Properties predicted by machine learning for real and hypothetical materials:

When IrO₂ in contact with diamond(110) is calculated with ML-r2SCAN, the interface energy is 3.2 J/m².
When Sr3Ga3Ge2SbSe14 (P321) is calculated with ML-r2SCAN, the electronic permittivity by r2SCAN is 7.2.
When the Co(0001)–TiO2-terminated cubic perovskite-type SrTiO₃(001) interface is calculated with ML-r²SCAN+rVV10 (remark: this method failed a lab check), the work of separation is 1.5 J/m².
We ran ML-r²SCAN+D4 on the (010) surface of SeO2 (Pbcn) and found that its ionization energy is 8.0 eV.